crystal, space group, functional, remark, result
In0.125Al0.0625Ga0.8125As/gallium phosphide interface grown on Zn0.5625Cd0.4375Se(110), -, ML-HSE06 with spin–orbit coupling, this method failed a lab check, band offset VBM(first layer) − VBM(second layer) 0.24 eV
IrGaAl2Sc2La2, "R3m, no. 160", ML-DFT-r2SCAN, -, heat of formation -0.63 eV/atom